Estimated by a model fitted to DFT

| formula | theory | remark | result |
|---|---|---|---|
| K(110) on top of TiB(101) | ML-r2SCAN+rVV10 | this method has passed no lab check, and failed one on pairs that react | ideal work of separation (W<sub>sep</sub>) 1.15 J m⁻² |
| F-43m ZnSe(111)A/Pnma SnSe(100) stack | ML-r2SCAN+rVV10 | - | separation work 0.37 J m⁻² |
| P-62m Pt2Ge(10-10) on Cmcm NbB(010) | ML-r2SCAN+rVV10 | - | separation work 4.66 J m⁻² |
| P4/mbm YB<sub>4</sub>(100)/P4/mmm FePt(100) stack | ML-r2SCAN+rVV10 | - | separation work 3.03 J m⁻² |
| Fm-3m Pd(110)/I-42d CuPN<sub>2</sub>(100) stack | ML-r2SCAN+rVV10 | this method failed a lab check: work of separation | separation work 3.2 J m⁻² |
| P6<sub>3</sub>/mmc Tc(0001)/Pm-3m PdCu<sub>3</sub>(100) stack | ML-r2SCAN+rVV10 | - | separation work 4.03 J m⁻² |
| R-3m Ba<sub>3</sub>V<sub>2</sub>O<sub>8</sub>(0001)/C2/c Nb<sub>2</sub>O<sub>5</sub>(100) stack | ML-r2SCAN+rVV10 | - | separation work 0.43 J m⁻² |
| Im-3m K(111)/Cmcm Fe<sub>3</sub>Al<sub>2</sub>Si<sub>4</sub>(010) stack | ML-r2SCAN+rVV10 | - | separation work 1.19 J m⁻² |